Estimates, from a fitted model

Columns: ML-estimated E_g [eV]; ML-estimated highest zone-center phonon frequency [cm⁻¹]; ML-estimated bulk modulus [GPa]; ML-estimated formation energy [eV/atom]; ML-estimated Debye temperature [K]
Mg2Bi0.13Sc0.87SbS6 is 1.7, 393, 48.9, -1.2, 310
La7Fe3C3N10 is 1.1, 1335, 117, -1.1, 340
C4H6O4Cl (C2/m) is 5.4, 3586, 12.5, -0.47, 290
Cu3HMn2O6 (C2/c, monoclinic) is 1.2, 1272, 109, -1.3, 400
Lu6Mg2In4Se17 is 1.9, 265, 54, -1.5, 200
TiAl4Cd2S10 is 2.5, 500, 45.9, -1.2, 310
KNd0.97Y0.03Se2 (R-3m, rhombohedral) is 2.9, 177, 37.0, -2.0, 230
Y0.73Al0.27N is 2.5, 686, 154, -1.7, 540
K2NbAgSe4 (Fddd) is 2.1, 306, 18.1, -1.0, 150
Sr2BH7 is 4.1, 2368, 32.0, -0.50, 380
Mg3Sb0.7As0.3N is 1.0, 489, 80, -0.78, 480
SnH5CI2.38Br0.62N2 is 1.7, 2863, 10.2, -0.32, 150
ordered ClCs0.5Na0.5 is 7.9, 188, 19.2, -2.2, 200
MnBe(SnN2)2 (Pna21, orthorhombic) is 1.5, 810, 159, -0.36, 500
Ag2BeO2 is 2.0, 840, 103, -1.2, 250
CoV4N8 is 0.77, 923, 170, -0.59, 560
Y2SnS5 (Pbam, orthorhombic) is 1.5, 359, 81, -1.7, 330
Na2CeP2 is 1.0, 304, 43.3, -1.0, 310
PbS2.85Se0.15 is 1.6, 474, 29.6, -0.28, 180
GaN0.94As0.06 is 2.7, 684, 186, -0.67, 600
Al0.9979Fe0.0021N is 6.0, 725, 214, -1.6, 970
Al0.46In0.54N is 2.7, 742, 165, -0.77, 540
Gd2MoO5 is 1.1, 744, 145, -3.2, 410
Cs2NaInCl5.92Br0.08 is 4.7, 300, 22.2, -2.0, 190
CuC0.91O0.952N0.952Br0.09 is 3.7, 2316, 19.3, -0.29, 210
Sr4Bi3S8Cl is 1.4, 283, 46.3, -1.4, 240
SrIr4Sn2As4 is 0.32, 274, 132, -0.53, 240
B2HfF2(SeO3)2 is 4.1, 1191, 37.1, -2.3, 300
CuAl0.92Ga0.08Br4 is 4.1, 388, 16.6, -1.1, 160
Sb0.06Bi0.94SI is 1.6, 289, 22.7, -0.39, 140
K2AuBr5 is 1.8, 249, 13.5, -1.1, 120
GeS0.25Se0.75 is 1.3, 281, 37.3, -0.30, 230